# Learned estimates of DFT results for known or invented materials (not first-principles results)

1. In8SbP7 in F-43m: ML-r²SCAN density 4.8 g/cm³
2. RhIrAl3 in #123: ML-r²SCAN lead of parallel spins over the best other order 1 meV per magnetic atom
3. ZrNiSb2Rh2 in #189: ML-r²SCAN unscreened plasma energy of free electrons 2.7 eV
4. Mg3AlIn10Pd2 in #194: ML-r²SCAN permittivity at 633 nm (ε2) 24
5. GaO in #187, vacant O site (Va_O): ML-HSE06 (remark: further charges may be stable) transition level below conduction band (0/-1) 0.0 eV
6. TaAgGa in #189: ML-r²SCAN Poisson ratio 0.31
7. SrMn4Al8 in #139: ML-r²SCAN elastic constant (C11) 194 GPa
8. Bi2UO6 in P-3m1: ML-r²SCAN+U density 10 g/cm³
9. Zn2Sc3S6 in #12: ML-r²SCAN+rVV10 bulk over shear modulus 1.9
10. Ca2CrSbN in #123: ML-r²SCAN reflectance (dip in reflectance) 32 %
11. MnZn2CuPtRh7 in #11: ML-r²SCAN interband ε2 (3 eV) 15
12. CGe2 in I41/amd: ML-r²SCAN hydrostatic bulk modulus 114 GPa